Output of a DFT surrogate for known or invented materials (not calculations).

NbSeCl3 (space group P2/c, No. 13), chlorine-site vacancy, at the defect's most favorable μ limit by ML-r2SCAN+rVV10 with HSE06 band edges (remark: further charges may be stable) -> formation energy (EF = Eg/2) 1.45 eV
Sr5Ga2Si2 (space group Ima2) by ML-DFT (r2SCAN) -> formation energy per atom -0.45 eV per atom